Machine-learning estimates, not calculations

When F occupying one O site next to one Sr atom in place of a host Cu atom in cuprite Cu2O is calculated with estimated HSE06, the E_B (neutral) is 2.39 eV.

When a nearest-neighbor pair of a Sc_B substitution and oxygen replacing a nitrogen atom in h-BN (space group P63/mmc) is calculated with surrogate HSE06 (remark: shallow levels aren't counted), the location of ε(+1/0) above the valence band edge is 3.57 eV.

When substitutional Lu on the Hf site and a single S atom replacing O on neighbouring sites in HfO2 (space group Pca21) is calculated with ML-estimated HSE06, the complex binding energy for total charge -1 is 0.08 eV.

When the Zr_Zn-N_i pair in InGaZnO4 (space group P2/m) (an ordered alloy) is calculated with ML-predicted HSE06 (remark: shallow levels aren't counted), the location of ε(+2/+1) above the valence band edge is 1.13 eV.

When Sb atom at an interstitial site, q = +1 in BeO (space group P63mc) (wurtzite) is calculated with ML-predicted r2SCAN, the migration barrier is 1.44 eV.

We ran ML-predicted r2SCAN on mobile interstitial Pt, q = 0 in tetragonal ZrO2 and found that its migration barrier is 1.52 eV.

We ran ML-predicted HSE06 on In replacing a Mg atom beside B at a Mg site in rock-salt MgO and found that its pair binding energy at total charge 0 is 1.43 eV.

We ran estimated HSE06 on the interstitial Mo atom [+2] in GaP (zinc-blende) and found that its migration barrier is 1.45 eV.

We ran ML-predicted HSE06 on a complex of substitutional sulfur on the oxygen sublattice and scandium replacing a zirconium atom in Hf0.5Zr0.5O2 in hafnia's polar orthorhombic form, with Hf and Zr in alternate (001) planes and found that its binding energy associated with S_O(+2) + Sc_Zr(-1) → S_O–Sc_Zr(+1) is 0.76 eV.

When the K_Al-Cu_i complex in alpha-Al2O3 (space group R-3c) is calculated with surrogate HSE06, the fixed-charge binding energy (q = +3) is 1.08 eV.

When interstitial N next to interstitial O in quartz (SiO2) (space group P3221) is calculated with surrogate HSE06 (remark: shallow levels aren't counted), the transition level below conduction band (0/-1) is 3.73 eV.

When the C_O-Nb_Ti complex in rutile TiO2 (space group P42/mnm) is calculated with ML-predicted HSE06, the binding energy for C_O(+4) + Nb_Ti(+1) → C_O–Nb_Ti(+5) is -0.03 eV.

When the nearest-neighbour configuration of an interstitial Ni atom and a single Si atom replacing B in cubic BAs (space group F-43m) is calculated with ML-estimated HSE06, the binding energy (positive if they attract) (between neutral defects) is -0.02 eV.

We ran ML-r2SCAN on the 0 state of Mn(i) in bixbyite Y2O3 and found that its diffusion barrier is 0.72 eV.

We ran surrogate HSE06 on a complex of beryllium replacing a lanthanum atom and a sulfur atom occupying an oxygen site in hexagonal La2O3 (remark: shallow levels aren't counted) and found that its energy of the +1/-1 transition above the valence band top is 2.34 eV.

We ran surrogate HSE06 on the nearest-neighbour pair of a single Zr atom replacing Si and Se on the Ge sublattice in zinc-blende SiGe (an ordered alloy) and found that its E_B (neutral) is 0.78 eV.

When a complex of Re on the Ga sublattice and the Zn_Ga substitutional defect at nearest-neighbour separation in cubic GaAs is calculated with ML-estimated HSE06, the charge-conserving binding energy for Re_Ga(+2) + Zn_Ga(-1) → Re_Ga–Zn_Ga(+1) is 0.54 eV.

We ran ML-estimated HSE06 on the Cd_In-Hf_In complex in bixbyite In2O3 and found that its binding energy in the neutral charge state is 2.4 eV.

When interstitial Mo carrying total charge +1 in zinc-blende InP is calculated with ML-r2SCAN, the long-range migration barrier is 0.98 eV.

We ran estimated HSE06 on the In_Ge-Na_Ge pair in germanium and found that its neutral-state association energy is 1.12 eV.

When a complex of Ba replacing an Al atom and Cl replacing an As atom in zinc-blende AlAs is calculated with ML-HSE06 (remark: shallow levels aren't counted), the +1/0 thermodynamic level (from VBM) is 1.72 eV.

When the Mn_Si substitutional defect in the first coordination shell of the Na-on-Si substitution in beta-Si3N4 (space group P63/m) is calculated with estimated HSE06, the energy gain upon Mn_Si(+1) + Na_Si(-1) → Mn_Si–Na_Si(0) is 1.51 eV.

When interstitial Au in charge state -1 in YOF (space group R-3m) (rhombohedral) is calculated with surrogate r2SCAN, the migration barrier is 1.45 eV.

We ran estimated HSE06 on interstitial Li directly beside Ni at an interstitial site in rutile SnO2 (space group P42/mnm) (remark: shallow levels aren't counted) and found that its location of ε(+2/+1) above the valence band edge is 2.09 eV.